Estimates for ideal, clean interfaces

compound	method	interfacial work of separation [J m-2]
SrSn2As2 (0001) (R-3m) deposited on Cu3Sn (021) (Pmmn)	ML-estimated r²SCAN+rVV10	0.85